{"formula": "bilayer Co(OH)2", "xc": "ML-r2SCAN+rVV10", "remark": "this method failed a lab check", "work of separation [J/m2]": 0.62}
{"formula": "bilayer Zr3S2", "xc": "ML-r2SCAN+rVV10", "remark": "this method failed a lab check", "work of separation [J/m2]": 0.44}